Figure 3. Structure of Ag2KCaF6, whose ML-estimated band gap is 3.64 electron volts.
Actually the ML-estimated polycrystalline shear modulus of Hf₉Si₄C₇ is 121 GPa.
The ML-estimated incompressibility characteristic of MgZn is 50 GPa.
At ambient conditions the ML-estimated unit-cell parameter a of AgEuPrH₂O₂ (#139) is 4.018 Å.
props['Ag₀.₅₅Ga₀.₄Ge₀.₆S₂']['ML-estimated energy gap'] = '2.8 eV'
Here we consider the strontium cobalt chloride Sr₂CoCl₆, which has an ML-estimated ΔH_f of -2.21 eV/at..
Working with the Sm-Ga-Ag compound SmGaAg? Remember its ML-estimated melting point is 1400 kelvin.
In the case of In(HO)₃, the room-temperature ML-estimated index of refraction is 1.71.